monoclinic RuTl$_{2}$I$_{2}$Cl$_{4}$ (#12) | ML-r²SCAN+rVV10 | hole density of states mass 4 m_e